CaF2-type nickel disilicide (111) grown on rhombohedral potassium bromate (11-20)
functional: ML-r2SCAN+rVV10
remark: this method failed a lab check
interfacial work of separation: 1.24 J m-2

cubic lanthanum tristannide (110) grown on cuprite cuprous oxide (111)
functional: ML-r2SCAN+rVV10
remark: this method failed a lab check
interfacial work of separation: 1.73 J m-2

cubic HoTl (110) grown on tetragonal lead titanate (100)
functional: ML-r2SCAN+rVV10
remark: this method failed a lab check
interfacial work of separation: 2.40 J m-2

tetragonal niobium phosphide (001) grown on molybdenum trisulfide (100) [Pnma]
functional: ML-r2SCAN+rVV10
remark: this method failed a lab check
interfacial work of separation: 2.94 J m-2

trigonal dititanium oxide (0001) grown on hexagonal LaGa2 (10-11)
functional: ML-r2SCAN+rVV10
remark: this method failed a lab check
interfacial work of separation: 3.04 J m-2

FeSi-type PdGa (100) grown on mullite-type Bi2Al4O9 (100)
functional: ML-r2SCAN+rVV10
remark: this method failed a lab check
interfacial work of separation: 0.72 J m-2

tetragonal nickel fluoride (100) grown on cubic cobalt aluminide (110)
functional: ML-r2SCAN+rVV10
remark: this method failed a lab check
interfacial work of separation: 1.52 J m-2

orthorhombic FeAl3Si2 (001) grown on trigonal silver subfluoride (01-11)
functional: ML-r2SCAN+rVV10
remark: this method failed a lab check
interfacial work of separation: 2.79 J m-2

cubic antiperovskite Ca3PN (110) grown on orthorhombic zinc orthostannate (011) [spinel (111)], lattice match 2
functional: ML-r2SCAN+rVV10
remark: this method failed a lab check
interfacial work of separation: 2.28 J m-2

trigonal titanium diselenide (0001) grown on tetragonal barium titanate (100)
functional: ML-r2SCAN+rVV10
remark: this method failed a lab check
interfacial work of separation: 0.47 J m-2

tetragonal copper gallium diselenide (101) grown on cubic Pd3Sn (100)
functional: ML-r2SCAN+rVV10
remark: this method failed a lab check
interfacial work of separation: 1.87 J m-2

MgCu2-type ScNi2 (110) grown on tetragonal SmSF (001)
functional: ML-r2SCAN+rVV10
remark: this method failed a lab check
interfacial work of separation: 1.87 J m-2

P21/c La2SiO5(10-1) on I41md TaAs(101), fit 4
functional: ML-r2SCAN+rVV10
remark: this method failed a lab check
interfacial work of separation: 1.24 J m-2

face-centered cubic actinium (111) grown on cubic beryllium selenide (100)
functional: ML-r2SCAN+rVV10
remark: this method failed a lab check
interfacial work of separation: 1.62 J m-2

fluorite-type PtIn2 (111) grown on cubic ScPt3 (110), lattice match 2
functional: ML-r2SCAN+rVV10
remark: this method failed a lab check
interfacial work of separation: 3.11 J m-2

R-3m CuRhO2(01-12) on Pnma Ca2Ge(100)
functional: ML-r2SCAN+rVV10
remark: this method failed a lab check
interfacial work of separation: 2.15 J m-2

tetragonal trinickel phosphide (110) grown on cubic magnesium aluminate (111)
functional: ML-r2SCAN+rVV10
remark: this method failed a lab check
interfacial work of separation: 2.14 J m-2

tetragonal diplatinum silicide (100) grown on orthorhombic neodymium orthoborate (011)
functional: ML-r2SCAN+rVV10
remark: this method failed a lab check
interfacial work of separation: 0.81 J m-2

indium monoselenide (0001) [P-6m2] grown on tetragonal copper indium sulfide (110)
functional: ML-r2SCAN+rVV10
remark: this method failed a lab check
interfacial work of separation: 0.25 J m-2

cubic dititanium carbide (111) grown on trigonal tin disulfide (0001)
functional: ML-r2SCAN+rVV10
remark: this method failed a lab check
interfacial work of separation: 4.23 J m-2

L12-ordered CuAu3 (111) grown on tetragonal lanthanum copper oxyselenide (100)
functional: ML-r2SCAN+rVV10
remark: this method failed a lab check
interfacial work of separation: 1.09 J m-2

P42/mnm ZnF2(100) on Fm-3m LuN(100), fit 2
functional: ML-r2SCAN+rVV10
remark: this method failed a lab check
interfacial work of separation: 1.00 J m-2

cubic lanthanum aluminate (100) grown on chalcopyrite silver indium telluride (110)
functional: ML-r2SCAN+rVV10
remark: this method failed a lab check
interfacial work of separation: 0.71 J m-2

Pm-3m ScRh3(100) on F-43m TiNiSn(110)
functional: ML-r2SCAN+rVV10
remark: this method failed a lab check
interfacial work of separation: 4.42 J m-2